These calculated values have been blurred a little, so none is exact

Compound, Space group, System, Functional, Remark, "Pairing energy (La_Hf[0] + Sr_Hf[0] → (La_Hf–Sr_Hf)[0], energy cost of separating the pair) [eV]"
monoclinic HfO₂, P2₁/c, lanthanum incorporated on the hafnium sublattice paired with strontium incorporated on the hafnium sublattice (La_Hf–Sr_Hf), approximate HSE, the host may rearrange around La_Hf–Sr_Hf(0); the host may rearrange around Sr_Hf(0), 1.05